Estimates, from a fitted model

ML-estimated bandgap [eV]:
CuNi(GeN)4 | 1.4
CeSO (space group P4/nmm, no. 129) | 2.1
HO₂Yb | 4.6
Cs₀.₉₈Na₀.₀₂NbSe₂O₇ | 4.1
Ba₂TmTaO₆ | 4.5
sodium iron(III) sulfate | 2.6
Cu₁.₉₃Sr₀.₀₇Te | 1.1
Bi₁.₉Sb₀.₁MnTe₄ | 0.14
Sb₆Pb₃.₇₆Sn₀.₂₄S₁₃ | 1.5
KLaGeO₄ | 5.5
Cu₂HgO₄ | 1.5
In₁.₃Cu₀.₇Se₂.₁ | 1.1
Mg0.92Ga1.88Sc0.12O4 | 5.4
RbNaO (space group P4/nmm, no. 129) | 3.1
Li₃InP₂ | 1.8
AgBCr₄S₈ | 1.4
Tl0.8Rb0.2TbS2 | 2.1
Er2CuO4 (space group I4/mmm) | 1.7
Si₀.₀₃Ge₀.₉₇C | 2.5
Ge0.16Sn0.84O | 1.8
Na₆Er₂Zn₄Se₃S₇ | 2.9
TlH₃ | 3.5
MnSb₂S₁.₂Se₂.₈ | 0.75
SrCu₂GeSe₀.₆S₃.₄ (space group P3₁21, no. 152) | 2.4
AgIn(SnSe₃)₂ | 1.2
Pb0.9Se0.85Sn0.1Te0.15 | 0.14
CaZnSeO | 3.5
Ba₃Gd₀.₁Dy₁.₉P₄S₁₆ | 3.3
Tl6Sn7Se10S3 | 1.2
RbGe₃P₃ | 1.8
Ba₀.₀₆Sr₁.₉₄MnTe₂Ag₁.₈₆O₂ (space group I4/mmm, no. 139) | 1.2
InP₀.₉₇Bi₀.₀₃ | 1.2